These calculated values have been blurred a little, so none is exact

Calculations on an Y–W defect pair (Y_Hf–W_Hf) in m-hafnium oxide with approximate HSE yield a transition level above valence band (0/-1) of 3.54 eV.

Calculations on a S–N defect pair (S_O–N_O) in zinc oxide (ZnO) with approximate HSE (remark: N_O–S_O can rearrange into a lower defect) yield a transition level above valence band (+2/+1) of 0.38 eV.

Calculations on a N–N defect pair (N_i–N_i) in silicon (Si) with approximate HSE yield a binding energy (positive if they attract) (N_i(0) + N_i(0) → N_i–N_i(0)) of 4.39 eV.

Calculations on Ta_i diffusion in germanium (Ge) (q=+2, unpaired electrons: 3) with approximate HSE yield a migration barrier (in all three dimensions) of 1.8 eV.

Calculations on Ge migration by the interstitial mechanism in LaAlO3 (R-3c) (rhombohedral, charge +4) with approximate HSE yield a migration barrier (along [1 2 -1]) of 1.67 eV.

Calculations on Ar_i diffusion in cadmium telluride (CdTe) (q=0) with approximate r²SCAN yield a migration barrier (in all three dimensions) of 1.11 eV.

With approximate HSE, we obtain for a N–Mg defect pair (N_O–Mg_Zr) in monoclinic zirconia (P2_1/c) a binding energy (positive if they attract) (Mg_Zr(-2) + N_O(-1) → Mg_Zr–N_O(-3)) of -0.99 eV.

Calculations on a Si–Si defect pair (Si_Al–Si_Al) in θ-alumina (C2/m) with approximate HSE yield a transition level above valence band (+2/0) of 4.87 eV.

With approximate HSE, we obtain for a H–S defect pair (H_i–S_O) in quartz (silica) (P3_221) a transition level above valence band (+1/-1) of 5.24 eV.

Calculations on a H–Mg defect pair (H_i–Mg_Hf) in ordered Hf0.5Zr0.5O2 (Pc) (ordered alloy) with approximate HSE (remark: the host may rearrange around Mg_Hf–H_i(+1); the host may rearrange around Mg_Hf(0)) yield a binding energy (positive if they attract) (Mg_Hf(0) + H_i(+1) → Mg_Hf–H_i(+1)) of 1.1 eV.

With approximate HSE, we obtain for a W–Sn defect pair (W_In–Sn_In) in cubic indium oxide a binding energy (positive if they attract) (between neutral defects) of -0.62 eV.

Calculations on a Sc–C defect pair (Sc_Ga–C_Ga) in gallium nitride (GaN) with approximate HSE yield a transition level above valence band (+1/0) of 2.82 eV.